Pr(0001)/Nb5N6(0001) interface by ML-r2SCAN+rVV10 (remark: this method failed a lab check) -> work of separation 2.89 J/m²
Pm-3m SrZrO3(100) on Pna21 MgSiN2(010), fit 2 by ML-r2SCAN+rVV10 (remark: this method failed a lab check) -> work of separation 2.50 J/m²
Lu(10-10)/PbBi2S4(001) interface by ML-r2SCAN+rVV10 (remark: this method failed a lab check) -> work of separation 3.28 J/m²
CuScS2(11-20)/TiN(100) interface by ML-r2SCAN+rVV10 (remark: this method failed a lab check) -> work of separation 0.97 J/m²
CaWO4(112)/AlInAs2(112) [zincblende (110)] interface by ML-r2SCAN+rVV10 (remark: this method failed a lab check) -> work of separation 0.77 J/m²
Ba3P4(110)/CuAl(001) interface by ML-r2SCAN+rVV10 (remark: this method failed a lab check) -> work of separation 1.48 J/m²
Ca(111)/AlSb(111)A interface, fit 2 by ML-r2SCAN+rVV10 (remark: this method failed a lab check) -> work of separation 1.74 J/m²
P63/mmc Hf(0001) on Cmce CoGe2(201) by ML-r2SCAN+rVV10 (remark: this method failed a lab check) -> work of separation 3.89 J/m²
AlNbO4(001)/Y6WO12(01-12) interface by ML-r2SCAN+rVV10 (remark: this method failed a lab check) -> work of separation 1.42 J/m²
Tl(0001)/Zn2SnO4(010) [spinel (110)] interface by ML-r2SCAN+rVV10 (remark: this method failed a lab check) -> work of separation 1.42 J/m²
Sc2O2S(0001)/BaSiO3(001) interface by ML-r2SCAN+rVV10 (remark: this method failed a lab check) -> work of separation 0.75 J/m²
P63/m Nb3Te4(10-10) on I41/a BaMoO4(112), fit 2 by ML-r2SCAN+rVV10 (remark: this method failed a lab check) -> work of separation 0.91 J/m²
CoGe2(201)/ZnF2(100) interface, fit 2 by ML-r2SCAN+rVV10 (remark: this method failed a lab check) -> work of separation 0.52 J/m²
rhombohedral CuAlO2(01-12)/cubic ZnS(111)A interface by ML-r2SCAN+rVV10 (remark: this method failed a lab check) -> work of separation 0.73 J/m²
NiSi(001)/CuBSe2(110) interface by ML-r2SCAN+rVV10 (remark: this method failed a lab check) -> work of separation 1.21 J/m²
TaGe2(10-10)/Ca3WO6(10-1) interface by ML-r2SCAN+rVV10 (remark: this method failed a lab check) -> work of separation 1.89 J/m²
IrO2(110)/RuB2(001) interface, fit 4 by ML-r2SCAN+rVV10 (remark: this method failed a lab check) -> work of separation 3.05 J/m²
BaTe(100)/ZnSnSb2(110) interface by ML-r2SCAN+rVV10 (remark: this method failed a lab check) -> work of separation 0.37 J/m²
Nb(100)/AlP(100) interface by ML-r2SCAN+rVV10 (remark: this method failed a lab check) -> work of separation 3.59 J/m²
I4/m Zr5Te4(110) on P4/mmm CuAu(001), fit 2 by ML-r2SCAN+rVV10 (remark: this method failed a lab check) -> work of separation 1.79 J/m²
I-42m Cu2ZnGeS4(001) on R-3 CaMgC2O6(10-14) by ML-r2SCAN+rVV10 (remark: this method failed a lab check) -> work of separation 0.48 J/m²
InGaO3(0001)/KO(110) interface by ML-r2SCAN+rVV10 (remark: this method failed a lab check) -> work of separation 1.05 J/m²
I4/m Hf5Te4(110) on P42/mnm MgF2(110), fit 4 by ML-r2SCAN+rVV10 (remark: this method failed a lab check) -> work of separation 0.49 J/m²
Fd-3m ZnGa2O4(110) on Cmc21 Sr2Nb2O7(010) by ML-r2SCAN+rVV10 (remark: this method failed a lab check) -> work of separation 0.96 J/m²
Ru2Si(010)/BiGaO3(001) interface by ML-r2SCAN+rVV10 (remark: this method failed a lab check) -> work of separation 1.51 J/m²
PrMg(110)/TiN(100) interface, fit 2 by ML-r2SCAN+rVV10 (remark: this method failed a lab check) -> work of separation 1.64 J/m²
P213 PdGa(111) on P63/mmc WSe2(0001) by ML-r2SCAN+rVV10 (remark: this method failed a lab check) -> work of separation 0.81 J/m²
Ta2B(101)/FeSi(100) interface by ML-r2SCAN+rVV10 (remark: this method failed a lab check) -> work of separation 4.89 J/m²
CoSn(0001)/BiCuS2(001) interface by ML-r2SCAN+rVV10 (remark: this method failed a lab check) -> work of separation 1.90 J/m²
DyH2(111)/NbB(111) interface by ML-r2SCAN+rVV10 (remark: this method failed a lab check) -> work of separation 2.58 J/m²
NbC(100)/Rb2O(110) interface by ML-r2SCAN+rVV10 (remark: this method failed a lab check) -> work of separation 1.02 J/m²
BaZrO3(100)/LaSn3(100) interface by ML-r2SCAN+rVV10 (remark: this method failed a lab check) -> work of separation 1.42 J/m²